Learned estimates of DFT results for materials that may not exist (not simulated directly).

We ran ML-DFT-r2SCAN on Er<sub>3</sub>ThFe<sub>12</sub>CoSi<sub>9</sub> (#38) (remark: 4f moments left out) and found that its spin polarisation of current is 34 %.
We ran ML-DFT-r2SCAN on the Pd-In-Bi compound Pd<sub>5</sub>In<sub>2</sub>Bi (#139) and found that its cohesive energy is 3.86 eV/atom.
We ran ML-r2SCAN+rVV10 shifted to the HSE06 gap on K<sub>3</sub>Np<sub>2</sub>Ag<sub>3</sub>Pb<sub>4</sub>S<sub>12</sub> (#12) and found that its birefringence at 589 nm is 0.44.
We ran ML-r2SCAN+rVV10 shifted to the HSE06 gap on Te<sub>3</sub>Se<sub>4</sub>I (#14) and found that its predicted onset above band gap is 0.196 eV.
We ran ML-r2SCAN+U on Cu<sub>5</sub>Ce<sub>2</sub>Se<sub>2</sub>(PSe<sub>4</sub>)<sub>4</sub> (#5) and found that its gap slope with pressure is 6 meV/GPa.
We ran ML-DFT-r2SCAN on the gadolinium americium neptunium oxide GdAmNp<sub>4</sub>O<sub>11</sub> (#8) and found that its lead of parallel spins over the best other order is 2 meV per magnetic atom.
We ran ML-DFT-r2SCAN on the barium rhodium ruthenium arsenide BaRhRuAs<sub>2</sub> (#119) and found that its lowest plasma frequency is 2.53 eV.
We ran ML-DFT-r2SCAN on Al4BiTe3Pt4 (Pnma) and found that its width of hyperbolic range is 0.007 eV.
We ran ML-DFT-r2SCAN on In4MgGe (C2/c) and found that its interband ε2 (3 eV) is 7.63.
We ran ML-r2SCAN+U on BaCrTcF8 (Cccm) and found that its widest phonon gap is 42 cm-1.
We ran ML-r2SCAN+SOC on the cesium aluminum selenide Cs<sub>3</sub>AlSe<sub>2</sub> (#167) and found that its valence spin splitting coefficient α is 0.0000 eV Å.
When the Ni-Cu-Zn compound NiCu<sub>3</sub>Zn<sub>2</sub> (#38) is calculated with ML-DFT-r2SCAN, the interband ε2 (0.5 eV) is 60.